Estimates, from a fitted model

# ML-estimated band gap energy [eV]
Sr1.91Ca0.09NiWO6, 3.2
Hg₀.₉₄Zn₀.₀₆SrTe₂, 1.1
AlIn₂FeAs₄, 0.67
Bi₂TlSe₄F, 0.72
Cd0.8Cu0.2SbS2Cl [Pnma], 1.8
Cd₀.₁₁Mg₀.₈₉Te, 3.1
Fe₁.₃Ga₀.₇O₃, 2.2
Na2ZnSi0.15Ge1.85Se6, 2.4
MgP₂Se₂Cl₄, 3.0
Al₁.₈₆Bi₀.₁₄O₃, 5.8
NaSrB₅O₉, 4.9
TiCa₂O₃F₂, 3.5
Rb₄TaLiS₈W, 2.2
Ga₃Al₂Y₃O₁₂, 5.5
Sc0.0862Ba1.6378H2.447Br, 2.9
C₁₈H₄₂Bi₂Cl₉N₃, 2.9